# Neural-network predictions for possibly hypothetical materials (not calculations)

formula, space group, system, theory, lattice thermal conductivity including grain-boundary scattering (100 nm grains) [W m-1 K-1]
cadmium titanium oxide CdTiO3, "R3c, no. 161", for T = 300 K, ML-r2SCAN, 3.50